| Compound | Space group | Functional | Peak electromechanical coupling k² of the shear thickness mode [%] |
|---|---|---|---|
| CBTS | P3121 | ML-r2SCAN | 1 |
| Sr3CaTi4O12 | Pm | ML-r2SCAN | 22 |
| CdMn2SnO6 | P1 | ML-r2SCAN+U and HSE06 | 3 |
| bismuth sulfochloride | P63mc | ML-r2SCAN+rVV10 and r2SCAN | 2 |
| ZnBeSe2 | I-42d | ML-r2SCAN | 0 |
| LiAlCr4S8 | F-43m | ML-r2SCAN and PBEsol+U | 0 |
| B12TiO20 | I23 | ML-r2SCAN | 2 |
| LuYO2(O2) | Cm | ML-r2SCAN | 1 |
| NbBrClO | C2 | ML-r2SCAN+rVV10 and r2SCAN | 22 |
| In3GaCu2Pb2S9 | P1 | ML-r2SCAN | 7 |
| Sb2SSe2 | R3m | ML-r2SCAN+rVV10 and r2SCAN | 10 |
| Al2In4Sn3S3 | I-4 | ML-r2SCAN | 2 |
| potassium bromate | R3m | ML-r2SCAN | 17 |
| In2Cu2O5 | Pna21 | ML-r2SCAN and HSE06 | 0 |
| rhombohedral gadolinium chromium borate | - | ML-r2SCAN+U and HSE06 | 9 |
| Ag2In2SiSe6 | Cc | ML-r2SCAN | 2 |
| ZnGd2Se2S2 | C2 | ML-r2SCAN+rVV10 and r2SCAN | 1 |
| La3PdGeS7 | P63 | ML-r2SCAN | 6 |
| LaMg2PN4 | Pmn21 | ML-r2SCAN | 8 |
| Li3Al3Hg6B4S14 | C2 | ML-r2SCAN | 3 |
| MnCrNbO6 | P42nm | ML-r2SCAN+U and HSE06 | 1 |
| NdYO2Te | I4mm | ML-r2SCAN | 15 |
| Ge2MgSiS4 | I-42m | ML-r2SCAN | 8 |
| Sr2ZnBiSb | Cmc21 | ML-r2SCAN+rVV10 and r2SCAN | 23 |
| NbIn6Si3S5 | Cc | ML-r2SCAN | 2 |
| Mg56SnSi7N48 | F222 | ML-r2SCAN | 1 |
| LiAlSi2As4 | Pna21 | ML-r2SCAN | 0 |
| AgGaCr4S8 | F-43m | ML-r2SCAN and PBEsol+U | 0 |
| MgGeS | P3m1 | ML-r2SCAN+rVV10 and r2SCAN | 2 |
| ZnBeS2 | Pna21 | ML-r2SCAN | 0 |
| Zn8TeO7 | F-43m | ML-r2SCAN | 4 |
| Hf2GePt4Sb4 | I-42m | ML-r2SCAN | 0 |